Ta2Si (101) deposited on YNiSb (110); ML-r2SCAN+rVV10 (remark: this method failed a lab check); work of separation 2.80 J/m²
Ti3InN (100) deposited on BaCeO3 (010); ML-r2SCAN+rVV10 (remark: this method failed a lab check); work of separation 2.52 J/m²
LaMg3 (100) deposited on Dy2O3 (110); ML-r2SCAN+rVV10 (remark: this method failed a lab check); work of separation 1.37 J/m²
Al (110) deposited on SrHfO3 (010); ML-r2SCAN+rVV10 (remark: this method failed a lab check); work of separation 1.36 J/m²
TaB2 (0001) deposited on RbLaS2 (10-14); ML-r2SCAN+rVV10 (remark: this method failed a lab check); work of separation 1.32 J/m²
CuAl (001) deposited on BaCu2O2 (100); ML-r2SCAN+rVV10 (remark: this method failed a lab check); work of separation 1.96 J/m²
Pm-3n V3Sn(100) on Pnma Nd2S3(101), fit 3; ML-r2SCAN+rVV10 (remark: this method failed a lab check); work of separation 1.81 J/m²
PbTe (100) deposited on GdInO3 (11-20); ML-r2SCAN+rVV10 (remark: this method failed a lab check); work of separation 0.68 J/m²
HfO2 (001) [Pbca] deposited on BaMg2P2 (10-11); ML-r2SCAN+rVV10 (remark: this method failed a lab check); work of separation 0.93 J/m²
Na2PtO2 (011) deposited on Ru (0001); ML-r2SCAN+rVV10 (remark: this method failed a lab check); work of separation 1.02 J/m²
cubic GeTe (111) deposited on TaON (100); ML-r2SCAN+rVV10 (remark: this method failed a lab check); work of separation 0.58 J/m²
TmIn3 (100) deposited on Ta2C (0001); ML-r2SCAN+rVV10 (remark: this method failed a lab check); work of separation 3.41 J/m²